Machine-learning estimates, not calculations

* monoclinic ZrO₂, interstitial cobalt diffusion, q=0: surrogate r2SCAN meta-GGA migration barrier 2.05 eV